Surrogate-model predictions

The Ni–Al complex (Ni_Hf–Al_Hf) in monoclinic HfO₂ in P2₁/c was studied in ML-predicted hybrid DFT (HSE06), where its binding energy (E_F at the CBM, > 0 is attractive) equals -0.17 eV.

Within estimated hybrid DFT (HSE06), the Zn–Li complex (Zn_Si–Li_Si) in diamond cubic Si in Fd3̄m is found to have a binding energy (Li_Si⁻ + Zn_Si⁻ -> (Li_Si-Zn_Si)²⁻, > 0 is attractive) of 1.13 eV.

The Si–Sb complex (Si_Ga–Sb_Ga) in wurtzite GaN in P6₃mc was studied in ML-hybrid DFT (HSE06), where its binding energy (Sb_Ga²⁺ + Si_Ga⁺ + 2 e⁻ -> (Sb_Ga-Si_Ga)⁺, > 0 is attractive) equals -0.35 eV.

The Y–Na complex (Y_Zr–Na_Hf) in ordered Hf₀.₅Zr₀.₅O₂ in Pc (modeled as an ordered alloy) was studied in estimated hybrid DFT (HSE06), where its binding energy (Na_Hf⁻ + Y_Zr⁻ -> (Na_Hf-Y_Zr)²⁻, > 0 is attractive) equals 0.11 eV.

Within ML-hybrid DFT (HSE06), the Se–F complex (Se_O–F_O) in beta-Ga₂O₃ is found to have a binding energy (F_O⁺ + Se_O⁴⁺ -> (F_O-Se_O)⁵⁺, > 0 is attractive) of -0.98 eV.

Within ML-predicted hybrid DFT (HSE06), the vacancy–C complex (V_O–C_Al) in theta-Al₂O₃ is found to have a binding energy (C_Al²⁻ + V_O⁻ + e⁻ -> (C_Al-V_O)⁴⁻, > 0 is attractive) of 2.11 eV.